Learned estimates of DFT results for materials that may not exist (not calculations):

Within ML-r2SCAN, Ir₅Y (P6/mmm) is found to have a lowest plasma frequency of 4.75 eV.

CrMgMn₃Te₄ (Pna2₁) was studied in ML-HSE06, where its predicted least direct gap equals 1.97 eV.

Within ML-r2SCAN, BaBiFeTiO6 (I-4m2) is found to have a volume of 13.1 Å³ per atom.

Within ML-r2SCAN+rVV10 shifted to the HSE06 gap, GeScSe₃Tl (P2₁/m) is found to have an onset of direct absorption at 10 per μm of 2.14 eV.